Rough figures, taken from calculations and perturbed at random.

Within the approximate r²SCAN approximation, the metastable transition level ε(+/0) measured from the VBM for a F dopant on a C site complexed with a Ga dopant on a Si site in 4H-carborundum (P63mc, No. 186) takes the value 1.13 eV.
The approximate HSE value of the transition level ε(0/-) measured from the VBM for a N dopant on an O site in monoclinic gallia is 2.20 eV.
Approximate r²SCAN predicts the activation energy of the diffusion coefficient for migration of the Pt_Cu–V_Cu pair in fcc copper to be 2.59 eV.
In the approximate r²SCAN description of Ta migration by the interstitial mechanism in HfSiO4 (I41/amd, zircon-type, charge +2, unpaired electrons: 1), the upper bound on the 3D migration barrier is about 2.61 eV.
Turning to the Sb-for-As or Sb-for-P substitution at the heterointerface of In0.5Al0.5As on (001)-oriented InP (at a coverage of 0.72 × 10¹⁴ atoms cm⁻²), the approximate r²SCAN interfacial segregation energy relative to bulk InP amounts to 0.06 eV.
With exchange and correlation described by approximate r2SCAN (Ansatz, unrelaxed, cells: 4), the bulk-to-site segregation energy for P for Si in plane 1 (site 1, with 4 Si as neighbours) at a contact of amorphous Ti0.33Si0.67 on Si, sample 3 is about -0.5 eV.
This section concerns the Ag0.5Na0.5NbO3/YLu0.25Ga0.75O3 heterojunction grown on NdGaO3(001) (remark: this method failed a lab check: barrier for electrons), whose Ec(YGa0.75Lu0.25O3) - Ec(Na0.5Ag0.5NbO3) in approximate dielectric-dependent hybrid + SOC is 2.87 eV.
In the approximate r2SCAN+rVV10 with HSE06 band edges description of the 2D heterostructure PtTeSe/SnS, the Ec(PtTeSe) - Ec(SnS) is about -1.07 eV.
The approximate r2SCAN+rVV10 with HSE06 band edges Ev(RbHoS2) - Ev(La2SiO5) for R-3m RbHoS2(10-14) on P21/c La2SiO5(010) (remark: 4f levels left out) is about 1.87 eV.
Q: What is the approximate r2SCAN with HSE06 band edges φBp for CaMg2 on 4H-SiC(000-1) (remark: this method failed its lab check)? A: 0.2 eV.
With exchange and correlation described by approximate r²SCAN, the energy of the lowest-lying structure found with net charge +1 and pair distance 3.74 Å, referenced to the closest pair for Li on Ga's site next to a vacancy of N in wurtzite GaN (P63mc) is 1.43 eV.
For a (21-30) grain boundary in Ru with S in hole 1 and C for its roomy atom, the segregation energy per point defect expected from approximate r²SCAN is about -0.95 eV.
The approximate r²SCAN prediction for the segregation free energy at grain boundaries (ΔF_seg) of In in Ti at 750 K is about -0.37 eV.
The approximate r2SCAN (VASP, relaxed, spin orbit: False) result for the bulk-to-site segregation energy of the Si/amorphous Ti0.50Si0.50 interface (sample 25) with In in place of Si at site 2 of layer 1 (neighboring atoms: 1 Ti and 3 Si) is -1.82 eV.
